Values estimated by a neural network for real and hypothetical materials (not simulated directly):

Calculations on the AlxGa1−xN (x = 0.125)–CdxZn1−xO (x = 0.0625) heterointerface, (0001) orientation, at the in-plane lattice constant of ZnO with ML-HSE06 + SOC (remark: this method failed a lab check) yield an electron barrier from the first layer into the second of -0.62 eV.